Formula  Space group  Method  Solar absorptivity of the opaque material [%]
Y3NpGe3  R3c  ML-r2SCAN  53.4
Ca2IrSb16  R3m  ML-r2SCAN  40.1
TaNiRuTi  No. 47  ML-r2SCAN  41.8
ZrAl8Zn4Ga  No. 139  ML-r2SCAN  26.5
CaRuRhGa2  No. 129  ML-r2SCAN  35.2
YMn2BP  I4mm  ML-r2SCAN  49.2
La2RuIn3  No. 194  ML-r2SCAN  44.0
CaY2Ga2  No. 127  ML-r2SCAN  42.8
Ba2CoBi8Ru12Rh  P-6m2  ML-r2SCAN  43.1
Zr2Si4Zn3  C2/m  ML-r2SCAN  41.5
La12Pt6Cu  No. 204  ML-r2SCAN  37.1
Sr2CoIr2  No. 71  ML-r2SCAN  49.1
SrYGa  Cmcm  ML-r2SCAN  48.5
ScAgSn  No. 62  ML-r2SCAN  47.4
La6NbCo9GeW  No. 155  ML-r2SCAN  41.5
Al6V17Pd2Rh  No. 87  ML-r2SCAN  38.3
La2MoNi4Ge3  P-4m2  ML-r2SCAN  44.8
Sc5PtLa2  No. 55  ML-r2SCAN  40.3
CaAg6Al4  No. 187  ML-r2SCAN  25.1
ZrTi2Co  P4/mmm  ML-r2SCAN  39.6
Ti8BiCu3  No. 123  ML-r2SCAN  41.3
LiRu2O4  No. 62  ML-r2SCAN  63.6
Ba2CuPo2F2  P3m1  ML-r²SCAN+rVV10  74.3
YSc3In6Cu6  No. 123  ML-r2SCAN  41.7
Ca3La9Al10Pt2  No. 8  ML-r2SCAN  41.4
Sr6Al3In12Ga  No. 229  ML-r2SCAN  29.8
Ba2Au4AgSb  No. 42  ML-r2SCAN  48.4
YRhGaAl4  No. 123  ML-r2SCAN  44.5
MoRh2Au  No. 123  ML-r2SCAN  29.4
CeGa2  No. 227  ML-r2SCAN  39.3
Ca3Ni2Au2  No. 12  ML-r2SCAN  41.5
Sc2Y2AuPt2Rh  No. 115  ML-r2SCAN  36.6